cubic AlAs(110)/SnSe(010) (Cmcm) stack by ML-r2SCAN+rVV10 with HSE06 band edges -> valence offset (film less substrate) -0.57 eV
P41212 SiO2(100) on C2/c GdNbO4(110) by ML-r2SCAN+rVV10 with HSE06 band edges (remark: 4f levels left out) -> valence offset (film less substrate) -0.65 eV
Fm-3m SrO(100) on P21 Te2O5(001) by ML-r2SCAN+rVV10 with HSE06 band edges -> valence offset (film less substrate) 1.52 eV
P63/mmc LiO(11-20) on P4/nmm SnO(001) by ML-r2SCAN+rVV10 with HSE06 band edges -> valence offset (film less substrate) -2.02 eV
scheelite-type CaWO₄(001)/rhombohedral MgAl₂Se₄(0001) stack by ML-r2SCAN+rVV10 with HSE06 band edges -> valence offset (film less substrate) -3.15 eV
cubic NaBr(100)/MgGa₂Te₄(100) (I4̄) stack by ML-r2SCAN+rVV10 with HSE06 band edges -> valence offset (film less substrate) -0.90 eV
tetragonal AgYTe₂(100)/tetragonal Ba₃SiO₅(001) stack by ML-r2SCAN+rVV10 with HSE06 band edges -> valence offset (film less substrate) 1.05 eV
hexagonal K₃P(101̄0)/hexagonal MoTe₂(0001) stack by ML-r2SCAN+rVV10 with HSE06 band edges -> valence offset (film less substrate) 0.66 eV
Fm-3m Na2Se(111) on Ima2 Ca2Ga2O5(010) by ML-r2SCAN+rVV10 with HSE06 band edges -> valence offset (film less substrate) 1.20 eV
P3121 AlPO4(10-10) on F-43m BP(110) by ML-r2SCAN+rVV10 with HSE06 band edges -> valence offset (film less substrate) -4.86 eV
orthorhombic SrGa₂Te₄(010)/cubic BaTe(100) stack, lattice match 2 by ML-r2SCAN+rVV10 with HSE06 band edges -> valence offset (film less substrate) 0.21 eV
rhombohedral InSe(0001)/monoclinic Bi₂O₃(010) stack by ML-r2SCAN+rVV10 with HSE06 band edges -> valence offset (film less substrate) 0.06 eV
Cmcm InVO4(010) on P63/mmc MoTe2(0001) by ML-r2SCAN+rVV10 with HSE06 band edges -> valence offset (film less substrate) -3.87 eV
monoclinic La₂SiO₅(100)/tetragonal K₂PtCl₄(100) stack by ML-r2SCAN+rVV10 with HSE06 band edges -> valence offset (film less substrate) -0.46 eV
trirutile MgSb₂O₆(001)/orthorhombic Ca₂SnO₄(010) stack by ML-r2SCAN+rVV10 with HSE06 band edges -> valence offset (film less substrate) -0.10 eV
cubic InAs(110)/orthorhombic CaZrO₃(001) stack by ML-r2SCAN+rVV10 with HSE06 band edges -> valence offset (film less substrate) 3.07 eV
P-3m1 Cs2PtC2(11-20) on P-3m1 MgO2H2(0001) by ML-r2SCAN+rVV10 with HSE06 band edges -> valence offset (film less substrate) 3.58 eV
R-3c TeO3(01-12) on P63/mmc LiNbO2(0001) by ML-r2SCAN+rVV10 with HSE06 band edges -> valence offset (film less substrate) -2.68 eV
PbFCl-type LaSF(001)/6H SiC(0001)B stack by ML-r2SCAN+rVV10 with HSE06 band edges -> valence offset (film less substrate) -1.10 eV
trigonal HfS₂(0001)/tetragonal BaMoO₄(101) stack by ML-r2SCAN+rVV10 with HSE06 band edges -> valence offset (film less substrate) -0.04 eV
monoclinic InGa₃N₄(010) [wurtzite (11-20)]/cubic Ge(111) stack by ML-r2SCAN+rVV10 with HSE06 band edges -> valence offset (film less substrate) -1.76 eV
Fm-3m NaBr(100) on Imma Zn2SnO4(001) [spinel (100)], fit 3 by ML-r2SCAN+rVV10 with HSE06 band edges -> valence offset (film less substrate) -0.18 eV
cubic BaS(100)/cubic GeTe(110) stack, lattice match 3 by ML-r2SCAN+rVV10 with HSE06 band edges -> valence offset (film less substrate) -1.77 eV
cubic CdTe(100)/tetragonal InGaAs₂(112) [zincblende (110)] stack by ML-r2SCAN+rVV10 with HSE06 band edges -> valence offset (film less substrate) -0.32 eV